Estimated by a model fitted to DFT

When the N interstitial as a nearest neighbour of Se substituting for O in polar orthorhombic HfO2 is calculated with ML-HSE06 (remark: shallow levels aren't counted), the ε(-1/-2) referenced to the valence band edge is 5.78 eV.
When substitutional Fe on the Ga site adjacent to the C interstitial in β-Ga2O3 is calculated with ML-predicted HSE06 (remark: shallow levels aren't counted), the position of the +1/0 level above the VBM is 3.18 eV.